# Surrogate-model predictions for real and hypothetical materials (not first-principles results)

[ML-r²SCAN] Ca₇MgTe₂ (I4/mmm): resistivity times mean free path along best axis = 32.7 ×10⁻¹⁶ Ω m²
[ML-r²SCAN] LiIO₃ (R3m): largest shear d = 56 pC/N
[ML-r²SCAN] Pd₂Y₃ (R-3): Young's modulus = 33.1 GPa
[ML-HSE06, of the electrons alone, at long wavelengths] Nb₃YO₉ (C2/m): birefringence = 0.079
[ML-r²SCAN] MgAgYTe₃ (Cmm2): isochoric specific heat at 298 K = 0.240 J/(g K)
[ML-r²SCAN] CuSiO₃ (P2₁/c): vibrational free energy (298 K) = 66 meV/atom
[ML-r²SCAN + spin-orbit coupling] LaKSiSe₄ (P2₁/m): r2SCAN gap with the coupling = 2.34 eV
[ML-r²SCAN] Cr₆HfGe₂C₉N₂₂ (P-1): cohesive energy = 5.43 eV/atom
[ML-r²SCAN] MnCdO₃ (Pnma): elastic constant (C33) = 322 GPa
[ML-r²SCAN] Mg₄V₁₂Co₂Si₆B₂Ir₃ (P4/nmm): resistivity times mean free path along worst axis = 85 ×10⁻¹⁶ Ω m²
[ML-r²SCAN] Y4IrSe2S (Imma): states at Fermi level = 0.590 per eV per atom
[ML-r²SCAN] ZnNdSbO (P4/nmm): widest phonon gap = 58 cm-1
[ML-r²SCAN] FeRu8Si7 (Pm-3m): lead of parallel spins over the best other order = -5 meV per magnetic atom
[ML-r²SCAN] PdMg₂Sr (P4/nmm): interband ε2 (1.5 eV) = 14.7
[ML-r²SCAN] SrBi₆O₂₀P₄ (P-1), at T = 300 K: frequency below which heat is carried (90%) = 219 cm-1
[ML-r²SCAN] Sc₆TeO₅ (C2/m): plasmonic quality −ε1/ε2 at 633 nm = 0.70
[ML-r²SCAN] ordered CuInTe₀.₅S₁.₅ (C2), at T = 300 K: frequency below which heat is carried (90%) = 58.2 cm-1
[ML-r²SCAN] Ni2AuAl (P4/mmm): mean field temperature = 88 K
[ML-r²SCAN] Cu₃Os₄Th₇ (P4/mmm): density = 13.3 g/cm³
[ML-r²SCAN shifted to the HSE06 gap] Gd2Sc3Se5O15F5 (C2/c): predicted onset above band gap = 0.086 eV
[ML-r²SCAN+rVV10] W₃VO₈ (Pmm2): reflectance (633 nm) = 22.5 %
[ML-r²SCAN] AlAg₃Ca₂ (P6₃/mmc): lowest plasma frequency = 3.30 eV
[ML-r²SCAN+U+rVV10] MnYCsBr₆ (P312): volume = 38.2 Å³/atom
[ML-r²SCAN + spin-orbit coupling] ordered Rb₀.₅K₀.₅LaCl₄ (R-3): conduction spin splitting coefficient α = 0.0000 eV Å